Estimates, from a fitted model

# ML-estimated C_44 [GPa]; ML-estimated atomic volume [Å³]; ML-estimated shear modulus [GPa]
TlI0.05Br0.95O2 is 11.3, 19.91, 13
Eu5Ge3 is 25.3, 29.5, 25
Li3La2Rh3Pb2O13 is 52, 12.08, 49
CoTaH4O4N is 31.5, 9.23, 34
Gd0.95Ce0.05B4 [P4/mbm] is 121, 10.39, 140
Al4Si5C2 is 69, 14.81, 74
V5Si4 is 115, 13.20, 120
CdCoS2 is 23.2, 20.5, 23
Fe0.75Mn0.25Al2O4 is 127, 9.76, 90
Sc6Co7Al16 is 87, 15.29, 75
Te0.9S0.1 is 26.2, 32.4, 15
Sc2Ti2O7 is 91, 11.09, 100
Ti0.97Nb0.03 is 48.2, 17.63, 45
Li3RbCr2O8 is 17.0, 14.44, 17
Ta9VO25 is 69, 13.15, 68
GdV2 is 21.6, 19.24, 26